Neural-network predictions for materials that may not exist

| crystal | symmetry | system | method | remark | result |
|---|---|---|---|---|---|
| AlSiS₃ | R3̄ | - | ML-r²SCAN | - | estimated bandgap 2.86 eV |
| SrNiF6 | R-3m | Li on Sr's site, in the growth that favours it most | ML-r2SCAN with HSE06 band edges | further charges may be stable | defect formation energy E^f for a mid-gap Fermi level 2.43 eV |
| Pt₆Mg₂LaZrB₂ | P6/mmm | - | ML-r²SCAN | - | E_form -0.93 eV/atom |
| In₂Zn₂Mg₃Ge₄ | P6̄m2 | - | ML-r²SCAN | - | bulk modulus B 58 GPa |
| GaCsSb₂ | Pna2₁ | - | ML-r2SCAN+rVV10 | - | E_form -0.40 eV/atom |
| SnRh₄Te₃ (112) | I4/mmm | - | ML-RPBE | - | RPBE adsorption energy of N 1.45 eV |
| Co₄InY₃ | R3̄m | - | ML-r²SCAN | - | estimated bandgap 0.00 eV |
| Zn8Pd3Au4 | I-43m | - | ML-r²SCAN | - | bulk modulus B 136 GPa |
| amorphous Y-B-Si-O-N (cation ratio Y:B:Si = 36:35:29, N/(N+O) = 0.2) | - | - | ML-r²SCAN | a learned potential made the glass | static relative permittivity 10.1 |
| BaO-terminated BaTiO₃(001)/Pt(001) interface | - | - | ML-r2SCAN+rVV10 with HSE06 band edges | - | n-type Schottky barrier height 1.92 eV |
| Cu₄Fe₃AlBa₄F₂₉ | P2₁ | - | ML-r2SCAN+U | - | hole mass 24.4 m₀ |
| amorphous Si-Sr-Ta-O-N (cation ratio Si:Sr:Ta = 78:12:10, N/(N+O) = 0.08) | - | - | ML-r²SCAN | a learned potential made the glass | E_form -2.79 eV/atom |